* CrW2 (space group P-3m1): ML-r²SCAN transport spin polarisation -11 %
* YMg3Ni7Fe (space group C2/m): ML-r²SCAN transport spin polarisation 43 %
* NbW2Mo8 (space group C2/m): ML-r²SCAN transport spin polarisation -8 %
* U6Mg23As (space group Fm-3m): ML-r²SCAN transport spin polarisation -13 %